crystal  symmetry  system  functional  remark  result
Si (111) covered by Co2Si, with segregated Zn  -  -  ML-r2SCAN with HSE06 band edges  this method failed a lab check  electron barrier 0.56 eV
Sr5SnSe6  C2/m  -  ML-r2SCAN+rVV10  -  mean electron mass 0.42 electron masses
a-Si0.88Ta0.1Mg0.02O1.04N0.66  -  -  ML-r2SCAN  a learned potential made the glass  formation energy -2.07 eV/atom
film of bcc W (100) on orthorhombic CrB (010)  -  -  ML-r2SCAN+rVV10  this method failed a lab check  work of separation 6.66 J/m²
MnNb4Ni2Pd10Rh6  Imm2  -  ML-r2SCAN  -  bulk modulus 215 GPa
tantalum (Ta)  P63/mmc  isolated Ge solute atom  ML-r2SCAN  -  heat of solution from its element -0.77 eV
zirconium dichloride (ZrCl2)  P-1  (22-1) facet  ML-r2SCAN+rVV10  -  ionization potential 4.32 eV
film of rhombohedral Bi (0001) on cubic FeS2 (100)  -  -  ML-r2SCAN+rVV10  this method failed a lab check  work of separation 0.58 J/m²
BaRhGa3  C2/m  -  ML-r2SCAN  -  plasma frequency 2.62 eV
Ca2AlCo3GeAs7  P-1  -  ML-r2SCAN  -  mean linear thermal expansion at 300 K 11.5 ppm/K
Te4As4Br3O16F  P21  -  ML-HSE06  -  estimated band gap 4.01 eV
Ni (111)/monolayer ZrS2  -  -  ML-r2SCAN+rVV10 with HSE06 band edges  this method failed a lab check  electron barrier 0.47 eV
TiSe2/monolayer arsenene  -  -  ML-r2SCAN+rVV10 with HSE06 band edges  this method failed a lab check  electron barrier 1.67 eV
YPtIn2Sn  P4/nmm  -  ML-r2SCAN  -  energy of formation -0.63 eV per atom
film of tetragonal YSi2 (101) on orthorhombic Ge2ON2 (100)  -  -  ML-r2SCAN+rVV10  this method failed a lab check  work of separation 3.36 J/m²
interface of β-Al0.25In0.5Ga1.25O3 with β-(Al0.75Ga0.25)2O3 grown on β-In0.5Ga1.5O3(010)  -  -  an ML model of a dielectric-dependent hybrid + SOC  this method failed a lab check  hole barrier from the first layer into the second 0.22 eV
LiTl2YCl6  P21/c  -  ML-r2SCAN+rVV10  -  hole mass 1.96 m_e
TiAcN  P4/nmm  -  ML-HSE06  -  estimated band gap 0.00 eV
Mo (111)/monolayer SnS2  -  -  ML-r2SCAN+rVV10  -  unrelaxed work of separation 7.90 J/m²
Na4I5F2  C2/m  -  ML-r2SCAN+rVV10  -  estimated band gap 0.64 eV
Ba3Mg4Al4  Cmcm  -  ML-r2SCAN  -  plasma frequency 2.39 eV
orthorhombic NbB (001) on cubic CdSe (111)A, lattice match 3  -  -  ML-r2SCAN+rVV10 with HSE06 band edges  this method failed a lab check  electron barrier -0.12 eV
(110)-oriented Sr5AuIn4 surface  P4/mmm  -  ML-r2SCAN  -  work function 2.92 eV
BaAu3Ge  P4/nmm  barium vacancy diffusion, path: the easiest  ML-r2SCAN on a learned potential's paths  -  migration barrier 1.47 eV